Surrogate-model predictions

Q: What does estimated r2SCAN+rVV10 give for Cu2GeTe3 (010) on a HgI2 (001) substrate (remark: this method failed a lab check: work of separation)?
A: The work of separation is 0.25 J/m².

Task: estimate the estimated r2SCAN+rVV10 result for P42/nmc HfO2(100) on R-3 MgPdF6(01-12).
Answer: work of separation 0.9 J/m²

Q: What does estimated r2SCAN+rVV10 give for Co2B (211) on a Cr3C2 (101) substrate?
A: The work of separation is 4.42 J/m².

Q: What does estimated r2SCAN+rVV10 give for P4/mmm TaRu(101) on Fm-3m CoSi2(111)?
A: The work of separation is 4.16 J/m².

Q: What does estimated r2SCAN+rVV10 give for K2HgO2 (001) on a NaH (100) substrate?
A: The work of separation is 0.23 J/m².

Task: estimate the estimated r2SCAN+rVV10 result for Ag2O (110) on a BeO (11-20) substrate.
Answer: work of separation 0.94 J/m²

Task: estimate the estimated r2SCAN+rVV10 result for AlSb (110) on a CaCN2 (01-12) substrate.
Answer: work of separation 0.43 J/m²

Q: What does estimated r2SCAN+rVV10 give for Pnnm CuSe2(010) on Fm-3m TiN(100)?
A: The work of separation is 1.01 J/m².

Q: What does estimated r2SCAN+rVV10 give for Re (10-10) on an As2Te3 (001) substrate (remark: this method failed a lab check: work of separation)?
A: The work of separation is 2.96 J/m².

Task: estimate the estimated r2SCAN+rVV10 result for AlB2-type YSi2 (10-10) on an Ag (110) substrate.
Answer: work of separation 1.8 J/m²

Task: estimate the estimated r2SCAN+rVV10 result for Fm-3m CaSe(100) on I4/mmm K2MgH4(001).
Answer: work of separation 0.54 J/m²

Task: estimate the estimated r2SCAN+rVV10 result for YPt2 (110) on a MgAg (110) substrate.
Answer: work of separation 2.74 J/m²

Task: estimate the estimated r2SCAN+rVV10 result for Pnma PdGe(101) on Pm-3m HoHg(111).
Answer: work of separation 2.69 J/m²

Q: What does estimated r2SCAN+rVV10 give for Rh2P (100) on an Y3Ge5 (011) substrate?
A: The work of separation is 4.34 J/m².

Task: estimate the estimated r2SCAN+rVV10 result for the VN (001) (rock salt type)–Ru (0001) interface (remark: this method has passed no lab check, and failed one on pairs that react).
Answer: work of separation 2.86 J/m²

Q: What does estimated r2SCAN+rVV10 give for NbGa3 (101) on a Pd2Si (10-10) substrate?
A: The work of separation is 3.1 J/m².